Approximate values: calculated results with some random noise added.

In approximate HSE06, the binding energy E$_{b}$ (neutral defects, energy released on pairing) associated with gallium substituting for magnesium neighboring gallium substituting for magnesium in magnesium monoxide (MgO) (#225) is about 1.01 eV.
As for titanium substituting for hafnium neighboring an oxygen vacancy in polar orthorhombic hafnium(IV) oxide (#29), the metastable trap level E$_{t}$ − E$_{v}$ (+/0) with approximate r2SCAN comes out at about 3.50 eV.
Estimated E(solute at interface) − E(solute in bulk Al$_{0.25}$Ga$_{0.75}$As) for Se in place of As at the interface of Al0.25Ga0.75As on GaAs(001) (1.56×10¹⁴ per cm²) (approximate HSE06): 0.0 eV.
Modelling Si migration by the vacancy mechanism in Ag (Fm-3m, fcc, on Ag's site, paired with a vacancy of Ag) with approximate r2SCAN, one finds that the impurity-vacancy binding energy (positive for attraction) is about 0.06 eV.
Q: What is the approximate HSE06 binding energy E$_{b}$ (neutral defects, energy released on pairing) for tin substituting for hafnium neighboring titanium substituting for hafnium in m-hafnium(IV) oxide? A: 0.0 eV.
What does approximate r2SCAN give for the E(solute at interface) − E(solute in bulk GaAs) of silicon substituted for gallium or indium at the interface between In$_{0.5}$Ga$_{0.5}$P and the GaAs(001) substrate (0.78 × 10¹⁴ atoms per square centimeter)? -0.06 eV.
Q: What is the approximate r2SCAN activation energy for diffusion for iridium-vacancy-assisted migration of iridium-site tin in fcc iridium (#225)? A: 3.52 eV.
Approximate HSE06+SOC puts the valence band discontinuity ΔE$_{v}$ (positive if higher in AlAs$_{0.5}$Sb$_{0.5}$) for AlAs0.5Sb0.5/GaAs0.3125Sb0.6875 on InP(001) at -0.8 eV.
Turning to Mg on C's site next to Mg on C's site in C (Fd-3m), the approximate HSE06 metastable trap depth E$_{c}$ − E$_{t}$ (-/2-) amounts to about 4.66 eV.
The entry for In0.375Al0.625As0.8125Sb0.1875/Al0.5625Ga0.4375Sb on InAs0.6875P0.3125(001) records the approximate HSE06+SOC valence band discontinuity ΔE$_{v}$ (positive if higher in In$_{0.375}$Al$_{0.625}$As$_{0.8125}$Sb$_{0.1875}$) as -0.3 eV.
For copper-vacancy-assisted migration of copper-site manganese in fcc copper (#225), approximate r2SCAN gives the energy required to form a vacancy as about 1.1 eV.
The value we adopt for the approximate HSE06 trap level E$_{t}$ − E$_{v}$ (+/0) of germanium on a lattice site neighboring iron in an interstitial position in diamond cubic elemental silicon is 1.17 eV.
Question: For carbon substituting for nitrogen neighboring a nitrogen vacancy in boron nitride (BN) (#216) (remark: C_N–v_N can rearrange into a lower defect; v_N can rearrange into a lower defect), what is the binding energy E$_{b}$ ($\mathrm{C_{N}}^{×}$ + $\mathrm{V_{N}}^{••}$ -> ($\mathrm{C_{N}}$-$\mathrm{V_{N}}$)$^{••}$, energy released on pairing) in approximate PBE0? Answer: about 2.28 eV.
The approximate HSE06 data give the (0 0 1) in-plane migration barrier for Zr migration by the interstitial mechanism in AlN (P63mc, wurtzite, charge +2) as about 2.4 eV.
At the approximate r2SCAN (VASP, relaxed, k points: 4, spin orbit: False) level, the E$_{seg}$ (bulk → site) for In for Si in plane 4 (site 4, with 4 Si as neighbours) at a contact of amorphous Pt0.50Si0.50 on Si, sample 1 is -0.31 eV.
In the case of a film of LaGa$_{2}$ (10-12) (P6/mmm) on PbSe (100) (Fm-3m) (remark: this method failed a lab check: work of separation), the interface separation energy from approximate r2SCAN+rVV10 is 1.25 J m⁻².
The approximate HSE06 functional places the binding energy E$_{b}$ (neutral defects, energy released on pairing) for Cl on O's site next to a vacancy of Cu in Cu2O (Pn-3m) (remark: the host may rearrange around v_Cu(0)) at 3.03 eV.
Within approximate HSE06+SOC, the conduction band discontinuity ΔE$_{c}$ (positive if higher in Zn$_{0.0625}$Cd$_{0.9375}$Te) for a Hg$_{x}$Cd$_{1-x}$Te (x = 0.5)/Zn$_{x}$Cd$_{1-x}$Te (x = 0.0625) heterostructure, coherently strained to (001)-oriented CdTe comes to about 0.50 eV.
